Learned estimates of DFT results for known or invented materials (not calculations).

With ML-r2SCAN+rVV10 with HSE06 band edges, we obtain for the CaO(100)/SiB3(110) heterojunction a valence offset (film less substrate) of -2.71 eV.

With ML-r2SCAN, we obtain for Zn3Co4Ge(2-1-13) (#146) a surface energy of 1.54 J/m².

With ML-HSE06, we obtain for ZrCu2Sr2Se5 (#161) an estimated band gap of 0.73 eV.

With ML-r2SCAN, we obtain for Ga2IrTa7 (#10) a formation energy of -0.27 eV per atom.